amorphous Sn30Zn28As21Ge21 oxide; ML-r2SCAN with HSE06's shift (remark: a learned potential made the glass; this method failed a lab check); estimated Tauc-plot optical bandgap: 2.95 eV
La2PtGe2(310) surface (P4/mbm, tetragonal); ML-RPBE; ΔE_H (RPBE): -0.50 eV